Neural-network predictions for possibly hypothetical materials.

When the junction between InₓGa₁₋ₓP (x = 0.75) and In₀.₃₇₅Al₀.₆₂₅As₀.₁₂₅P₀.₈₇₅, coherently strained to (001)-oriented InP is calculated with ML-HSE06 + SOC (remark: this method failed a lab check), the ΔEv (In₀.₇₅Ga₀.₂₅P relative to In₀.₃₇₅Al₀.₆₂₅As₀.₁₂₅P₀.₈₇₅) is 0.12 eV.
We ran ML-r²SCAN+rVV10 on Ta(110) in contact with ZnAl₂O₄(001) (remark: this method failed a lab check) and found that its work of separation is 1.49 J/m^2.
We ran ML-r²SCAN+U on magnesium manganite (MgMn₂O₄) (Cm) (remark: without LO-TO splitting) and found that its top zone-centre optical mode is 650 1/cm.
When HfCo₃Te₄W₄ (Cmcm) is calculated with ML-r2SCAN, the Drude plasma energy ħΩ_p is 1.88 eV.
When the junction between La₀.₅Y₀.₅Al₀.₅In₀.₅O₃ and NaSbO₃, coherently strained to (001)-oriented CaZr₀.₇₅Hf₀.₂₅O₃ is calculated with an ML model of a dielectric-dependent hybrid + SOC (remark: this method failed a lab check), the ΔEv (La₀.₅Y₀.₅Al₀.₅In₀.₅O₃ relative to NaSbO₃) is 0.42 eV.
We ran ML-r2SCAN on MgRh on BP(001) and found that its interfacial energy σ is 0.62 J/m^2.
When the (112̄0) face of SnGe₇S₈ (R3m) (from the bulk band edges) is calculated with ML-HSE06, the ionisation energy is 5.33 eV.
When CsBiSiO₄ (P2₁/m) is calculated with ML-r2SCAN, the electron effective mass m* is 1.20 m₀.